Learned estimates of DFT results for materials that may not exist (not simulated directly).

## Cu₅Zn₂Sc₄ [P2/m, monoclinic]
ML-DFT-r2SCAN results
interband contribution to ε2 at 2 eV: 11.1

## InTa₁₄Zr [Cmmm, orthorhombic]
ML-DFT-r2SCAN results
visible transmittance T_vis at a film thickness of 10 nm: 33.6 %

## Ag2CdSiTe4 [I-42m], In on Cd's site, in the growth that favours it most
ML-r2SCAN+rVV10 with HSE06 band edges results
remark: further charges may be stable
E_f(q = +1, EF = E_VBM): 0.04 eV

## PaSn₂Na₃Se₆ [C2/m, monoclinic]
ML-DFT-HSE06 results
predicted min. direct gap: 1.79 eV